Properties predicted by machine learning for real and hypothetical materials (not calculations).

Calculations on GaS(0001) (P6_3/mmc) grown on V2O5(001) (P2_1/m), fit 2 with ML-r²SCAN+rVV10 with HSE06 band edges yield a barrier height for holes going from GaS to V2O5 of 2.4 eV.

Calculations on GeSe(100) (Pnma) grown on MoS2(0001) (P6_3/mmc) with ML-r²SCAN+rVV10 with HSE06 band edges yield a barrier height for holes going from GeSe to MoS2 of 0.7 eV.

Calculations on RbHgF3(100) (Pm-3m) grown on CsS(011) (Immm) with ML-r²SCAN+rVV10 with HSE06 band edges yield a barrier height for holes going from RbHgF3 to CsS of -1.4 eV.

With ML-r²SCAN+rVV10 with HSE06 band edges, we obtain for Pb2O3(100) (P2_1/c) grown on BaSrTi2O6(110) (I4mm) [perovskite (100)] a barrier height for holes going from Pb2O3 to BaSrTi2O6 of 0.7 eV.

Calculations on Y2SiO5(20-1) (C2/c) grown on Si(111) (Fd-3m), fit 2 with ML-r²SCAN+rVV10 with HSE06 band edges yield a barrier height for holes going from Y2SiO5 to Si of -3.9 eV.

Calculations on Pnma K2SO4(100) on Pbcn MgTe2O5(001) with ML-r²SCAN+rVV10 with HSE06 band edges yield a barrier height for holes going from K2SO4 to MgTe2O5 of -2.0 eV.

Calculations on Pnma La2TiO5(001) on Pnma Ca3AsN(100) with ML-r²SCAN+rVV10 with HSE06 band edges yield a barrier height for holes going from La2TiO5 to Ca3AsN of -3.8 eV.

With ML-r²SCAN+rVV10 with HSE06 band edges, we obtain for P-4m2 Ga2AsP(112) [zincblende (110)] on F-43m AlP(110) a barrier height for holes going from Ga2AsP to AlP of 1.0 eV.